A fitted model's guesses (not calculations)

According to ML-HSE06+SOC, the GaSb/InxGa1−xAs (x = 0.6875) heterojunction on InAs0.125P0.875(001) (remark: this method failed a lab check) has a conduction band offset of the second layer with respect to the first layer of -0.98 eV.

According to ML-r2SCAN meta-GGA, the Ca2NiSi2(001) surface [C2/m] has a work function of 2.75 eV.

At the ML-r2SCAN+rVV10 level, the As–Al exchange defect in ordered AlAs0.75P0.25 [Pmm2] (charge: 0) shows a formation energy of a close antisite pair of 3.18 eV.

According to ML-r2SCAN meta-GGA, Mn5Ni4Mo5Au6 [Fm-3m] has an enthalpy of formation of -0.02 eV atom⁻¹.

According to ML-r2SCAN meta-GGA, K2SnS2 [P2_12_12_1] has an ion-clamped dielectric constant of 4.33.

At the ML-r2SCAN meta-GGA level, the CdGa3As3Te(10-10) surface [P6_3mc] shows a γ_surf of 0.47 J/m^2.

According to ML-r2SCAN with HSE06's shift, Te0.34Ag0.25Se0.24Ge0.17 glass (remark: a learned potential made the glass; this method failed a lab check) has a predicted optical band gap Eg from the Tauc plot of 0.53 eV.

At the ML-r2SCAN+rVV10 with HSE06 band edges level, selenium at the bromine position in RbNb4Br11 [Pmma] (in the growth environment that most promotes this defect) (remark: further charges may be stable) shows an E_form (EF at midgap) of 0.34 eV.

At the ML-r2SCAN+rVV10 level, hexagonal Zr(0001) on a 4H SiC(0001)B substrate, lattice match 4 (remark: this method failed a lab check) shows a work per unit area to separate the interface into two free surfaces of 5.60 J/m^2.

At the ML-r2SCAN meta-GGA level, LiY(SeO4)2 [I-4] shows an εs of 11.4.

At the ML-r2SCAN meta-GGA level, Nb0.6La0.26Si0.14O2.17 glass (remark: a learned potential made the glass) shows a zero-frequency dielectric constant of 19.5.

At the ML-HSE06 hybrid DFT level, hafnium at the yttrium position in yttrium oxysulfide [P-3m1] (remark: further charges may be stable) shows a (0/−) defect level above the top of the valence band of 4.03 eV.

According to ML-r2SCAN+rVV10, cubic YSb(100) on a β-Mo2N(101) substrate, lattice match 2 (remark: this method failed a lab check) has a work per unit area to separate the interface into two free surfaces of 2.60 J/m^2.

According to ML-r2SCAN+rVV10, Pnma Co2Si(001) on Cmc21 Y3GaO6(110) (remark: this method failed a lab check) has a work per unit area to separate the interface into two free surfaces of 1.47 J/m^2.

According to an ML model of a dielectric-dependent hybrid+SOC, β-Al0.5In0.5GaO3/β-Al0.25In0.25Ga1.5O3 on β-Al0.5In0.25Ga1.25O3(001) (remark: this method failed a lab check) has a conduction band offset of the second layer with respect to the first layer of 0.03 eV.

At the ML-r2SCAN meta-GGA level, a neutral vacant zinc site in Zn3P2O8 [Cmce] (Zn-rich conditions) shows a defect formation enthalpy ΔHf of 6.37 eV.

At the ML-r2SCAN meta-GGA level, an In3Sr electrode on a-Al2O3 (remark: a learned potential made the glass; this method failed a lab check) shows an effective metal work function of 3.39 eV.

At the ML-r2SCAN+rVV10 with HSE06 band edges level, R-3 ZnTiO3(0001) on Pnnm RuP2(010), fit 2 shows a valence band offset of the film with respect to the substrate of -1.15 eV.

According to ML-r2SCAN+rVV10 with HSE06 band edges, Pd(111) on top of HfGeO4(001) (scheelite type) has a Schottky barrier Φn of 2.34 eV.

According to ML-HSE06+SOC, the ZnxMg1−xSe (x = 0.8125)/AlAs1−xSbx (x = 0.625) heterojunction on InP(001) (remark: this method failed a lab check) has a conduction band offset of the second layer with respect to the first layer of 0.42 eV.

According to ML-r2SCAN+rVV10, two-layer CrTe3 (remark: this method failed a lab check) has an energy per unit area required to separate the layers of 0.417 J/m^2.

According to ML-r2SCAN meta-GGA, the gallium phosphide(110) surface [F-43m] has a chlorine adsorption energy calculated with the r²SCAN functional of -0.48 eV.

According to ML-DD-r2SCANH with spin-orbit coupling, In4CuGeTe8 [R-3m] has a predicted VBM–CBM gap of 0.27 eV.

At the ML-r2SCAN+rVV10 with HSE06 band edges level, Pm-3m KMgH3(110) on Fm-3m CaO(100) shows a valence band offset of the film with respect to the substrate of -0.08 eV.